These calculated values have been blurred a little, so none is exact

According to approximate HSE06, a complex of Ag at a Cd site and Na at a Cd site in zinc-blende CdTe has a binding energy when E_F lies at the valence band's top of 1 eV.

At the approximate HSE06 level, substitutional C on the O site immediately neighbouring N substituting for O in o-HfO2 (Pca21) shows a binding energy when E_F lies at the conduction band's bottom of -0.35 eV.

According to approximate r2SCAN, S_i in the +2 charge state in 3C-SiC has a migration barrier (in all three dimensions) of 1.97 eV.

At the approximate HSE06 level, the first-neighbour pair formed by the Ca-on-Al substitution and Ge at a site normally held by Al in α-Al2O3 shows a charge-conserving binding energy for Ca_Al(0) + Ge_Al(+1) → Ca_Al–Ge_Al(+1) of 0.33 eV.